# Machine-learning estimates for possibly hypothetical materials (not calculations)

Calculations on P4/mmm FePt(001) on P-3m1 CaMg2N2(10-11), fit 2 with ML-r2SCAN+rVV10 (remark: this method failed a lab check) yield a work of separation of 1.53 J/m². Calculations on Im-3m K(110) on Amm2 BaTiO3(100) with ML-r2SCAN+rVV10 (remark: this method failed a lab check) yield a work of separation of 1.13 J/m². With ML-r2SCAN+rVV10, we obtain for Fm-3m Au(110) on I-42d CuPN2(110) (remark: this method failed a lab check) a work of separation of 1.53 J/m². With ML-r2SCAN+rVV10, we obtain for a FeB-type ZrGe(001)/cubic CdTe(100) stack (remark: this method failed a lab check) a work of separation of 1.11 J/m². Calculations on Fm-3m Al(111) on I4/mcm Mo5Si3(101) with ML-r2SCAN+rVV10 (remark: this method failed a lab check) yield a work of separation of 3.47 J/m². Calculations on an orthorhombic InS(100)/defect chalcopyrite ZnIn₂Te₄(100) stack with ML-r2SCAN+rVV10 (remark: this method failed a lab check) yield a work of separation of 0.26 J/m². Calculations on a hexagonal Sm(0001)/tetragonal NbP(001) stack with ML-r2SCAN+rVV10 (remark: this method failed a lab check) yield a work of separation of 3.53 J/m². Calculations on a wurtz-stannite Cu₂ZnSiS₄(010)/rhombohedral B(011̄2) stack with ML-r2SCAN+rVV10 (remark: this method failed a lab check) yield a work of separation of 1.58 J/m². Calculations on Fm-3m TiC(100) on I4/mcm Hf2Si(211), fit 2 with ML-r2SCAN+rVV10 (remark: this method failed a lab check) yield a work of separation of 3.01 J/m². Calculations on an orthorhombic HfTe₅(010)/δ-UO₃(100) stack, fit 3 with ML-r2SCAN+rVV10 (remark: this method failed a lab check) yield a work of separation of 0.29 J/m². Calculations on a tetragonal GeO₂(101)/rhombohedral YI₃(0001) stack with ML-r2SCAN+rVV10 (remark: this method failed a lab check) yield a work of separation of 0.24 J/m². With ML-r2SCAN+rVV10, we obtain for a hexagonal WN(0001)/antifluorite Li₂O(111) stack (remark: this method failed a lab check) a work of separation of 1.05 J/m². Calculations on a hexagonal MnAs(101̄0)/hexagonal YCu₅(0001) stack with ML-r2SCAN+rVV10 (remark: this method failed a lab check) yield a work of separation of 2.30 J/m². With ML-r2SCAN+rVV10, we obtain for Ama2 Sr2SnS4(010) on P42/mnm NiF2(100) (remark: this method failed a lab check) a work of separation of 0.63 J/m². Calculations on Pnma YScO3(001) on Fdd2 Au2O3(110) with ML-r2SCAN+rVV10 (remark: this method failed a lab check) yield a work of separation of 2.70 J/m². Calculations on a cubic Ge(111)/trigonal TiTe₂(0001) stack with ML-r2SCAN+rVV10 (remark: this method failed a lab check) yield a work of separation of 0.69 J/m².